Machine-learning estimates, not calculations

4H-SiC in P63mc, Ga on Si's site next to Pd on C's site by ML-estimated HSE06 => binding energy (positive if they attract) (Ga_Si(0) + Pd_C(+2) → Ga_Si–Pd_C(+2)) 1.82 eV